Formula  Symmetry  Functional  Predicted derivative of the smallest direct gap with respect to ln V [eV]
Ca2HfO3  P63/mmc  ML-r²SCAN  -0.64
triclinic Ac2Br8Cl4H8N2Pt  No. 2  ML-r2SCAN+rVV10  1.00
triclinic C22H18Cu4V4O8  No. 2  ML-r2SCAN+rVV10  0.00